Neural-network predictions for known or invented materials (not first-principles results):

[an ML model of an optimally tuned hybrid with spin-orbit coupling] ordered Sr0.5Ca0.5Hg2Te2.5S0.5 [No. 216]: predicted band gap = 1.19 eV
[ML-HSE06] RuTiCuO6 [No. 33]: predicted band gap = 0.87 eV